Rough figures, taken from calculations and perturbed at random.

The approximate DFT-HSE06 number for the binding energy (positive if they attract) (between neutral defects) of a defect pair of indium-site cadmium and phosphorus-site sulfur in zinc-blende indium phosphide is about 1.8 eV.
System: the zirconium–vacancy pair moving on the tungsten sublattice in tungsten (W) (Im-3m, bcc); functional: approximate DFT-r2SCAN; top of the highest hop in which the guest moves: about 0.48 eV.
For the migration barrier (in all three dimensions) for cobalt hopping between interstitial positions in calcium fluoride (CaF2) (Fm-3m, fluorite-type, +1 charge state, unpaired electrons: 2), the approximate DFT-HSE06 value is 1.91 eV.
[approximate DFT-r2SCAN] The binding energy (positive if they attract) (v_S(0) + v_S(0) → v_S–v_S(0)) for a defect pair of a sulfur vacancy defect and a sulfur vacancy defect in zinc-blende ZnS (F-43m) is about 0.13 eV.
In approximate r2SCAN+rVV10 with HSE06 band edges, the conduction offset (film less substrate) associated with Cu2CdSnS4 (001) on a RbI (100) substrate is about -2.45 eV.
For substitutional Cd on the Al or Ga site at the Al0.25Ga0.75N/GaN(0001) heterointerface (2.85 x 10^14 cm^-2), the approximate DFT-r2SCAN partition energy (inside Al0.25Ga0.75N less inside GaN) is -0.06 eV.
Using approximate r2SCAN+rVV10, we find that the work of separation for the CaF2 (111)/Au (111) interface (remark: this method failed a lab check: a work of adhesion's change between two substrates) is 0.33 J/m².
With exchange and correlation described by approximate DFT-HSE06, the migration barrier (within the (0 0 1) plane) for manganese hopping between interstitial positions in tungsten disulfide (WS2) (P6_3/mmc, bulk 2H, +2 charge state, unpaired electrons: 5) is 0.55 eV.
